Rough figures, taken from calculations and perturbed at random.

For GaP0.625Sb0.375/In0.125Al0.875As on GaAs(001), we find the approximate HSE06 + SOC ΔEc (In0.125Al0.875As relative to GaP0.625Sb0.375) to be -0.13 eV.
The approximate dielectric-dependent hybrid + SOC prediction for the ΔEc (CaHf0.25Sn0.75O3 relative to PbTiO3) of the PbTiO3/CaHfxSn1−xO3 (x = 0.25) interface grown on SrTiO3(001) (remark: this method failed a lab check: barrier for electrons) is about 1.63 eV.
Evaluating the ΔEc (Al0.75Ga0.25As0.0625Sb0.9375 relative to In0.125Al0.875As0.1875Sb0.8125) for the In0.125Al0.875As0.1875Sb0.8125/Al0.75Ga0.25As0.0625Sb0.9375 interface grown on GaSb(001) with approximate HSE06 + SOC gives 0.3 eV.
The table lists the approximate HSE06 + SOC ΔEc (In0.375Ga0.625P relative to In0.3125Ga0.6875As0.25P0.75) for the In0.3125Ga0.6875As0.25P0.75/InxGa1−xP (x = 0.375) interface grown on In0.375Ga0.625P(001) as about 0.36 eV.
The ΔEc (In0.0625Ga0.9375N relative to Al0.9375Ga0.0625N) for the AlxGa1−xN (x = 0.9375)/InxGa1−xN (x = 0.0625) interface grown on GaN(0001), according to approximate HSE06 + SOC, is -1.40 eV.
Applied to the PbHfO3/KTaxNb1−xO3 (x = 0.5) interface grown on KTa0.5Nb0.5O3(001) (remark: this method failed a lab check: barrier for electrons), approximate dielectric-dependent hybrid + SOC gives the ΔEc (KTa0.5Nb0.5O3 relative to PbHfO3) as -0.60 eV.
Approximate dielectric-dependent hybrid + SOC predicts the ΔEc (PbZr0.5Sn0.5O3 relative to PbHf0.75Ti0.25O3) for PbHf0.75Ti0.25O3/PbZr0.5Sn0.5O3 on PbZr0.5Sn0.5O3(001) (remark: this method failed a lab check: barrier for electrons) to be about 0.1 eV.
